Rough figures, taken from calculations and perturbed at random

Within approximate DFT-HSE06, a nitrogen-for-oxygen substitution adjacent to a lithium-for-zinc substitution in ZnO (remark: a level of Li_Zn(0) may be missing; Li_Zn probably holds its hole too weakly here) is found to have a binding energy (positive if they attract) (between neutral defects) of 1.29 eV.

Beryllium at an interstitial site adjacent to a magnesium-for-gallium substitution in GaN was studied in approximate DFT-HSE06, where its binding energy (positive if they attract) (Mg_Ga(-1) + Be_i(+2) → Mg_Ga–Be_i(+1)) equals 1.24 eV.

Within approximate DFT-HSE06, a nitrogen-for-oxygen substitution adjacent to an indium-for-hafnium substitution in monoclinic HfO2 (No. 14) is found to have a transition level below conduction band (+4/+3) of 5.24 eV.

Within approximate DFT-HSE06, a vacant aluminum site adjacent to a zirconium-for-aluminum substitution in AlN is found to have a transition level below conduction band (0/-1) of 3.37 eV.

Within approximate DFT-HSE06, C on N's site next to a vacancy of N in Si2N2O (Cmc21) (remark: C_N–v_N can rearrange into a lower defect; at or just beyond a band edge in HSE06) is found to have a transition level below conduction band (-2/-3) of -0.66 eV.

Within approximate DFT-HSE06, hydrogen at an interstitial site adjacent to a vacant germanium site in α-quartz GeO2 (remark: v_Ge–H_i can rearrange into a lower defect; v_Ge can rearrange into a lower defect) is found to have a binding energy (positive if they attract) (Fermi level at mid-gap) of 2.18 eV.

Within approximate DFT-HSE06, Zn on In's site next to a vacancy of In in bixbyite In2O3 (Ia-3) is found to have a binding energy (positive if they attract) (Zn_In(-1) + v_In(0) → Zn_In–v_In(-1)) of 0.63 eV.

A vacant strontium site adjacent to an aluminum-for-titanium substitution in tetragonal SrTiO3 was studied in approximate DFT-HSE06 (remark: sensitive to the host's soft mode; the perfect host can distort, which the reference lacks; the host may rearrange around Al_Ti–v_Sr(0)), where its transition level above valence band (0/-3) equals 0.78 eV.

Diffusion of interstitial chromium in bulk 2H-WSe2 (q = +1, unpaired electrons: 5) was studied in approximate DFT-r2SCAN, where its migration barrier (within the (0 0 1) plane) equals 0.9 eV.

A silicon-for-gallium substitution adjacent to a lithium-for-gallium substitution in monoclinic Ga2O3 was studied in approximate DFT-HSE06, where its binding energy (positive if they attract) (Li_Ga(0) + Si_Ga(+1) → Li_Ga–Si_Ga(+1)) equals 0.27 eV.

Within approximate DFT-HSE06, a zirconium-for-lanthanum substitution adjacent to a fluorine-for-oxygen substitution in hexagonal La2O3 is found to have a transition level above valence band (0/-1) of 4.81 eV.

Vacancy-mediated gallium diffusion on the gold sublattice in Au was studied in approximate DFT-r2SCAN, where its migration barrier (in all three dimensions) equals 0.19 eV.